Neural-network predictions for possibly hypothetical materials.

When the (120) Ta9O25V surface (I-4, #82) (from the bulk band edges) is calculated with ML-r²SCAN, the ionization potential is 8.17 eV. When a-Sn25.6In6.1W2O66.3 is calculated with ML-r2SCAN+rVV10 (remark: a learned potential made the glass), the density is 6.66 g/cm³. When Al2V2LiC (P63/mmc, #194) is calculated with ML-r²SCAN, the plasma frequency is 3.10 eV. When ZnZrMgCaO4 (R-3m, #166) is calculated with ML-r2SCANh, the static dielectric constant is 21.7.